Estimates from a network trained on simulations for real and hypothetical materials

ErV6Sn6 (P6/mmm, No. 191) / ML-DFT-r2SCAN (remark: 4f moments left out) / log moment slope with log volume: 7.42
CaAc2CuO5 (I4/mcm, No. 140) / ML-DFT-r2SCAN / log moment slope with log volume: 0.07
CaTiMnP2 (I-4m2, No. 119) / ML-DFT-r2SCAN / log moment slope with log volume: 1.03
V4MoFe5 (P4/mmm, No. 123) / ML-DFT-r2SCAN / log moment slope with log volume: 2.19
Cu2ZrSrSe4 (I-42m, No. 121) / ML-DFT-r2SCAN / log moment slope with log volume: 0.22
RbEuPSe3 (P2_1/c, No. 14) / ML-r2SCAN+rVV10 / log moment slope with log volume: 0.01
CrAg6Al5 (C2/m, No. 12) / ML-DFT-r2SCAN / log moment slope with log volume: 0.48
BaV2O(PO4)2 (Pnma, No. 62) / ML-r2SCAN+U / log moment slope with log volume: 0.06
Cu2Cr3S5 (P-1, No. 2) / ML-DFT-r2SCAN / log moment slope with log volume: 0.44
Li4MnTe4 (I-42m, No. 121) / ML-r2SCAN+rVV10 / log moment slope with log volume: 0.34
La5Cu2SnAu2 (P4/mmm, No. 123) / ML-DFT-r2SCAN / log moment slope with log volume: 1.59
CuDy2S4 (R3m, No. 160) / ML-DFT-r2SCAN (remark: 4f moments left out) / log moment slope with log volume: 0.68
Ta3Mn8Zn (P3m1) / ML-DFT-r2SCAN / log moment slope with log volume: 2.26
Au2MnIn (Fm-3m) / ML-DFT-r2SCAN / log moment slope with log volume: 0.30
Cr4Se3 (I41/amd) / ML-DFT-r2SCAN / log moment slope with log volume: 0.39
LaZr12Mn3In6 (P4/mmm, No. 123) / ML-DFT-r2SCAN / log moment slope with log volume: 1.15
Nb3SiFe8 (R3m, No. 160) / ML-DFT-r2SCAN / log moment slope with log volume: 1.31
MnNi6Au (P4/mmm) / ML-DFT-r2SCAN / log moment slope with log volume: 0.69
FeV(As2O7)2 (P1) / ML-r2SCAN+U / log moment slope with log volume: 0.01
Cu3FeO4 (P-43m, No. 215) / ML-DFT-r2SCAN / log moment slope with log volume: 0.22
MnCo2ZnN (P4/mmm, No. 123) / ML-DFT-r2SCAN / log moment slope with log volume: 0.91
TiCo2NiSn (P4/mmm) / ML-DFT-r2SCAN / log moment slope with log volume: 1.45
CuCoNiPt (Pmmm, No. 47) / ML-DFT-r2SCAN / log moment slope with log volume: 0.53
Zn2MnO3 (Cc) / ML-r2SCAN+U / log moment slope with log volume: 0.10